Properties predicted by machine learning:

ML-DFT-r2SCAN run on Zr5AgP3 (space group P63/mcm) finished: average linear thermal expansion coefficient at 300 K = 8.9 10⁻⁶/K
ML-r²SCAN, quasi-harmonic to first order run on Hf3GaN (space group Cmcm) finished: mean linear thermal expansion coefficient at 300 K from r2SCAN = 7.0 10⁻⁶/K
ML-r²SCAN+U run on K12TiPb2O15 (space group C2/c) finished: average linear thermal expansion coefficient at 300 K = 22.5 10⁻⁶/K
ML-r²SCAN, quasi-harmonic to first order run on CoCu6NiPt8 (space group P-3m1) finished: mean linear thermal expansion coefficient at 300 K from r2SCAN = 10.9 10⁻⁶/K
ML-r²SCAN, quasi-harmonic to first order run on Sc3ZnTe5 (space group Cmcm) finished: mean linear thermal expansion coefficient at 300 K from r2SCAN = 14.9 10⁻⁶/K
ML-r²SCAN, quasi-harmonic to first order run on Ba2Cu (space group Cmcm) finished: mean linear thermal expansion coefficient at 300 K from r2SCAN = 20.5 10⁻⁶/K
ML-DFT-r2SCAN run on Sr4PtO6 (space group R-3c) finished: average linear thermal expansion coefficient at 300 K = 11.9 10⁻⁶/K
ML-r²SCAN+rVV10 run on ordered CaMgSe1.75S0.25 (space group Cmce) finished: average linear thermal expansion coefficient at 300 K = 15.0 10⁻⁶/K
ML-r²SCAN, quasi-harmonic to first order run on Cu3As (space group Pmmn) finished: mean linear thermal expansion coefficient at 300 K from r2SCAN = 23.2 10⁻⁶/K
ML-r²SCAN, quasi-harmonic to first order run on ZrNi4Zn (space group F-43m) finished: mean linear thermal expansion coefficient at 300 K from r2SCAN = 10.9 10⁻⁶/K
ML-r²SCAN, quasi-harmonic to first order run on Al4Ni3RhSi16 (space group P4/mmm) finished: mean linear thermal expansion coefficient at 300 K from r2SCAN = 8.6 10⁻⁶/K
ML-r²SCAN+rVV10, quasi-harmonic to first order run on ordered TiTe0.25Se1.5S0.25 (space group P3m1) finished: mean linear thermal expansion coefficient at 300 K from r2SCAN = 14.8 10⁻⁶/K